Neither calculated nor measured, every value below is a machine-learned model's estimate of what the named method would find. Some random noise has been added.

If ML-predicted r2SCAN is used for a layer of Ru(0001) on a substrate of Si-ended X1 oxyorthosilicate-type La2SiO5(010) with a sheet density of 1.1e15 C atoms per cm² sandwiched between them (remark: not checked against measurements), the resulting relaxed work of adhesion is 0.7 J/m2.
For bulk 2H-WSe2 with substitutional Br on the Se site sitting right next to the Pt_i defect, the binding energy (separated minus paired, all defects neutral) at the ML-predicted HSE06 level of theory is about 0.6 eV.
Going by ML-predicted HSE06, the pair stabilization energy (energy saved by combining two neutral defects into a neutral complex) for one O atom in an interstitial position in the first coordination shell of O at an interstitial site in SiGe (F-43m) should be 0.24 eV.
ML-predicted r2SCAN segregation energy (dopant energy at the best interface site minus that inside the semiconductor) for an extra W atom between lattice sites at the buried interface of Os (hcp)-covered Si(001) (remark: an idealized interface): about -2.7 eV.
With ML-predicted HSE06, the binding energy (separated minus paired, all defects neutral) for SiGe, ordered as zinc blende (the real alloy is random) with interstitial Cr sitting right next to Sn substituting for Ge is 0.6 eV.
The ML-predicted r2SCAN value of the relaxed work of separation (impurity left on the energetically preferred surface) for the Zn(0001)-on-W-ended WC(0001) (tungsten carbide structure) interface carrying 7.8e14 atoms/cm² of F (remark: not checked against measurements) is 0.7 J/m2.
Within ML-predicted r2SCAN+rVV10, the separation energy per unit area (after relaxation, impurity kept on the side that minimizes the energy) for Mg(0001) bonded to W-ended tungsten carbide-type WC(0001) with O at an areal density of 13.7 nm^-2 in between (remark: this method has passed no lab check, and failed one on pairs that react) comes to about 1.3 J/m².
In the ML-predicted HSE06 description of interstitial Mo held at a dopant-vacancy complex of composition Bi2V in Ge (Fd-3m), the neutral-interstitial binding energy is 1.95 eV.
ML-predicted HSE06 puts the neutral-pair binding energy (positive when the pair is more stable than its separate neutral parts) for a pair of adjacent defects in SiGe, ordered as zinc blende (the real alloy is random) comprising the La-on-Ge substitution and a single S atom replacing Ge at 1.8 eV.
